Surrogate-model predictions

- CdS(110) (F-43m) covered by Hf<sub>3</sub>Al<sub>3</sub>C<sub>5</sub>(0001) (P6<sub>3</sub>/mmc): surrogate r2SCAN+rVV10 (remark: this method failed a lab check: work of separation) work of separation 1.7 J/m2
- P63/mmc Ta2AlC(0001) on Pnma SrSnO3(001): surrogate r2SCAN+rVV10 (remark: this method failed a lab check: work of separation) work of separation 3.8 J/m2
- Fm-3m Pd(100) on I4/mmm Ba2PbO4(001): surrogate r2SCAN+rVV10 (remark: this method failed a lab check: work of separation) work of separation 1.2 J/m2
- LiAlSi(110) (F-43m) covered by Cu(110) (Fm-3m): surrogate r2SCAN+rVV10 (remark: this method failed a lab check: work of separation) work of separation 2.7 J/m2
- LiPb(01-12) (R-3m) covered by Ti<sub>5</sub>Si<sub>3</sub>(10-10) (P6<sub>3</sub>/mcm): surrogate r2SCAN+rVV10 work of separation 1.9 J/m2
- Fm-3m SrCl2(111) on F-43m AlSb(111)A: surrogate r2SCAN+rVV10 work of separation 0.3 J/m2
- ZnS(100) (F-43m) covered by Cu<sub>2</sub>CdGeSe<sub>4</sub>(001) (I-42m): surrogate r2SCAN+rVV10 work of separation 0.6 J/m2
- YRh<sub>2</sub>(100) (Fd-3m) covered by ThP(100) (Fm-3m): surrogate r2SCAN+rVV10 work of separation 2.7 J/m2